Machine-learning estimates, not calculations

* 4H-SiC in P63mc, nearest-neighbor pair of the C vacancy and Pd in place of one C atom: ML-estimated HSE06 (remark: shallow levels aren't counted) ε(+2/+1) above the valence band maximum 0.97 eV
* monoclinic HfO2, complex of La occupying one Hf site and an interstitial Be atom at nearest-neighbour separation: estimated HSE06 binding energy of the neutral pair 3.59 eV